Estimates from a network trained on simulations for real and hypothetical materials.

We ran ML-r²SCAN+SOC on LiCa2LaSe4 [P2/m] and found that its Eg (r2SCAN+SOC) is 1.6 eV.